At the ML-r²SCAN+rVV10 level, Tl4Ge5S12 (space group P-1) shows a ΔHf of -0.5 eV/atom.

At the ML-r²SCAN level, TiMn₃VCr₂Te₁₀ (space group Cmm2, no. 35) shows a predicted energy band gap of 0.0 eV.

At the ML-r²SCAN with HSE06's shift level, amorphous Ti61La18Hf17Te4 oxide (remark: a learned potential made the glass; this method failed a lab check) shows a predicted Tauc gap of 4.1 eV.

At the ML model of a dielectric-dependent hybrid+SOC level, the LaScO₃/LaGaₓSc₁₋ₓO₃ (x = 0.25) heterojunction, (001) orientation, at the in-plane lattice constant of BaTiO₃ (remark: this method failed a lab check) shows a CBM of LaGa₀.₂₅Sc₀.₇₅O₃ relative to LaScO₃ of 0.2 eV.

At the ML-PBEsol+U level, Fe₃O₄ (triiron tetraoxide) (space group Imma, no. 74) (remark: without LO-TO splitting) shows a highest phonon wavenumber at q = 0 (without LO–TO splitting) of 633 cm⁻¹.

According to ML-r²SCAN, averaged at 300 K, over all directions, Mg₄Zn₃HgO₈ (space group Pnma, no. 62) has a mean hole effective mass mh* of 1.4 mₑ.

According to ML-r²SCAN+D3, melt-quenched amorphous As₂₁Ga₈Ge₂₄Se₄₇ (remark: a learned potential made the glass) has a ΔEf of -0.2 eV/atom.

At the ML-r²SCAN level, Hf2MoO6 (space group P21/c) shows a ΔHf of -3.2 eV/atom.